ML-r2SCAN with HSE06's shift predicts that a-Si17.5Al7.1Nb4.7Ti4.4O66.3 (remark: a learned potential made the glass; this method failed a lab check) has a predicted Tauc band gap of 4.55 eV.